ML-r2SCAN gives PbCu4Ho in F-43m an absorptive part of the interband relative permittivity at 1.25 eV of 38.1.
ML-r2SCAN predicts that HfNiP$_2$ in P4/nmm has an absorptive part of the interband relative permittivity at 1.25 eV of 34.2.